Task: estimate the ML-r2SCAN result for monoclinic Ba₃Zn₆Ge₄TeO₂₀ (C2/m, monoclinic).
Answer: E_coh (SOC) 4.6 eV per atom